Within ML-r2SCAN+rVV10, orthorhombic Si2CN4(100) grown on orthorhombic MgGeN2(010) (remark: this method failed a lab check) is found to have a work per unit area to separate the interface into two free surfaces of 1.90 J/m^2.
hexagonal WSe2(0001) grown on cubic HfN(100) was studied in ML-r2SCAN+rVV10 (remark: this method failed a lab check), where its work per unit area to separate the interface into two free surfaces equals 1.04 J/m^2.
cubic NiAl(110) grown on cubic MgSe(100), coincidence cell 2 was studied in ML-r2SCAN+rVV10 (remark: this method failed a lab check), where its work per unit area to separate the interface into two free surfaces equals 0.69 J/m^2.
tetragonal BaHI(001) grown on trigonal MgAl2C2(0001) was studied in ML-r2SCAN+rVV10 (remark: this method failed a lab check), where its work per unit area to separate the interface into two free surfaces equals 0.24 J/m^2.